formula	space group	system	theory	remark	result
monoclinic Sr2AcSbO6	P21/c, #14	(0 0 1) facet, from the bulk band edges	ML-DFT-r2SCAN	-	ionization energy 4.47 eV
monoclinic NaBrCl4	C2/c, #15	-	ML-r2SCAN+rVV10	-	mean electron effective mass 2.43 m_e
orthorhombic CdAlSbTe	Pca21, #29	Va_Te[0] center, Te-rich	ML-r2SCAN+rVV10	-	formation energy 2.94 eV
amorphous Co44Mg38W9Ta9	-	-	ML-DFT-r2SCAN	a learned potential made the glass	formation energy 0.19 eV/atom